Machine-learning estimates, not calculations

A single C atom replacing Hf as a nearest neighbour of interstitial K in monoclinic HfO2 was studied in ML-estimated HSE06, where its binding energy (positive if they attract) (between neutral defects) equals 2.8 eV.